{"formula": "Zr2AuAl6Si4", "sg": "R-3m", "xc": "ML-r2SCAN", "spectral reflectance R(λ) at 450 nm [%]": 48.9}
{"formula": "rhombohedral EuFe12B6", "sg": "R-3m", "xc": "ML-r2SCAN", "spectral reflectance R(λ) at 450 nm [%]": 50.0}
{"formula": "Ba2Pd4ZnAs3", "sg": "P-4m2", "xc": "ML-r2SCAN", "spectral reflectance R(λ) at 450 nm [%]": 32.9}
{"formula": "monoclinic In5ZnHf6", "sg": "C2/m", "xc": "ML-r2SCAN", "spectral reflectance R(λ) at 450 nm [%]": 49.9}
{"formula": "orthorhombic Th2InSiGe", "sg": "Cmc2_1", "xc": "ML-r2SCAN", "spectral reflectance R(λ) at 450 nm [%]": 51.5}
{"formula": "tetragonal HfRh7As2", "sg": "I4/mmm", "xc": "ML-r2SCAN", "spectral reflectance R(λ) at 450 nm [%]": 55.5}
{"formula": "monoclinic Zr4Sc2In5", "sg": "P2/m", "xc": "ML-r2SCAN", "spectral reflectance R(λ) at 450 nm [%]": 50.2}
{"formula": "tetragonal Ge3TiZn2", "sg": "P4mm", "xc": "ML-r2SCAN", "spectral reflectance R(λ) at 450 nm [%]": 58.6}